Estimated by a model fitted to DFT

ML-predicted HSE gives a defect pair of a La-for-Hf substitution and a Mo-for-Hf substitution (La_{Hf}–Mo_{Hf}) in monoclinic HfO2 (remark: shallow levels aren't counted) a transition level above valence band (-1/-2) of 4.76 eV.